These calculated values have been blurred a little, so none is exact.

The complex binding energy for neutral defects (energy released on pairing) that approximate DFT-HSE06 assigns to the Mg–vacancy complex (Mg(Hf)–V(O)) in HfO₂ (No. 29) (remark: the host may rearrange around Mg_Hf(0)) is 7.07 eV.
The approximate DFT-HSE06 number for the complex binding energy for neutral defects (energy released on pairing) of C on Ga's site next to Zn on Ga's site in wurtzite GaN (P63mc) is about 3.25 eV.
The short answer is that the approximate DFT-HSE06 complex binding energy for neutral defects (energy released on pairing) for the P–H complex (P(Si)–Hᵢ) in hafnon (HfSiO₄) is 3.8 eV.
Within approximate DFT-HSE06, the complex binding energy for neutral defects (energy released on pairing) for the Ge–P complex (Ge(C)–P(C)) in cubic diamond (C) comes to about -1.65 eV.
For the complex binding energy for neutral defects (energy released on pairing) for the Mg–vacancy complex (Mg(Si)–V(C)) in 4H-SiC, the approximate DFT-HSE06 value is about 5.22 eV.
The complex binding energy for neutral defects (energy released on pairing) obtained with approximate DFT-HSE06 for a vacancy of Sb next to interstitial H in zinc-blende GaSb (F-43m) (remark: v_Sb–H_i can rearrange into a lower defect; v_Sb can rearrange into a lower defect) is 2.2 eV.
The approximate DFT-HSE06 prediction for the complex binding energy for neutral defects (energy released on pairing) of Al on C's site next to O on C's site in C (Fd-3m) is 5.75 eV.
Here the complex binding energy for neutral defects (energy released on pairing) for Al on Si's site next to F on O's site in α-quartz SiO2 (P3221) (remark: the host may rearrange around F_O(0)) is given by approximate DFT-HSE06 as 6.7 eV.
The approximate DFT-HSE06 prediction for the complex binding energy for neutral defects (energy released on pairing) of the N–Li complex (N(O)–Liᵢ) in monoclinic Ga₂O₃ is 1.84 eV.
The approximate DFT-HSE06 prediction for the complex binding energy for neutral defects (energy released on pairing) of Mg on C's site next to P on C's site in C (Fd-3m) is about 3.9 eV.
The table lists the approximate DFT-HSE06 complex binding energy for neutral defects (energy released on pairing) for the Cl–Li complex (Cl(O)–Li(Zn)) in ZnO (remark: a level of Li_Zn(0) may be missing; Li_Zn probably holds its hole too weakly here) as about 3.79 eV.
The approximate DFT-HSE06 complex binding energy for neutral defects (energy released on pairing) for Al on Zn's site next to interstitial F in InGaZnO4 (P2/m, an ordered alloy) (remark: F_i can rearrange into a lower defect) is 2.94 eV.
For a system consisting of the Nb–Si complex (Nb(Hf)–Si(Hf)) in monoclinic HfO₂, the approximate DFT-HSE06 complex binding energy for neutral defects (energy released on pairing) is 0.22 eV.
For a Sn-vacancy complex (Sn(Si)–V(Si)) in Si, we find the approximate DFT-HSE06 complex binding energy for neutral defects (energy released on pairing) to be 1.07 eV.
